compound	space group	theory	mean ε2 over 800–2500 nm (interband only, no Drude term)
Ba3Zn4B9Au8	Imm2	ML-DFT (r2SCAN)	26.2